Machine-learning estimates, not calculations

Formula & Theory & Ideal work of separation [J m⁻²] \\
\hline
orthorhombic strontium hafnate (001)/tetragonal tin dioxide (110) junction & ML-predicted r²SCAN+rVV10 & 1.28 \\